ML estimates for real and hypothetical materials

[ML-r2SCAN, from the Fermi surface] La3ScSi2 in Immm: mean plasma frequency = 2.20 eV
[ML-r2SCAN] HoHfB4 in Pbam: plasma energy ħω_p = 3.84 eV
[ML-r2SCAN] La2Y4B30Ir3 in P1: plasma energy ħω_p = 2.59 eV
[ML-r2SCAN] Sc2P in Pm: plasma energy ħω_p = 1.68 eV
[ML-r2SCAN] ZrPdCa in P-62m: plasma energy ħω_p = 2.54 eV
[ML-r2SCAN] ZnSc6Se5 in C2/m: plasma energy ħω_p = 3.17 eV
[ML-r2SCAN, from the Fermi surface] Y3AlSb4 in R3m: mean plasma frequency = 1.62 eV
[ML-r2SCAN] HfZrPt2 in Amm2: plasma energy ħω_p = 3.93 eV
[ML-r2SCAN] Cr5Ge2Ir3Rh30 in P4/mmm: plasma energy ħω_p = 4.85 eV
[ML-r2SCAN] Y6PSe5 in C2/m: plasma energy ħω_p = 3.99 eV
[ML-r2SCAN] TiMg2Ga4 in Cmmm: plasma energy ħω_p = 4.61 eV
[ML-r2SCAN+rVV10] Ra2Pt3InSb4 in P-4m2: plasma energy ħω_p = 3.44 eV
[ML-r2SCAN+rVV10] Ba2YMg2Bi4 in C2/m: plasma energy ħω_p = 2.37 eV
[ML-r2SCAN] Cr2NiC in P63/mmc: plasma energy ħω_p = 2.52 eV
[ML-r2SCAN] CaNiGa in Imm2: plasma energy ħω_p = 3.92 eV
[ML-r2SCAN] LaZn4 in Cmcm: plasma energy ħω_p = 3.98 eV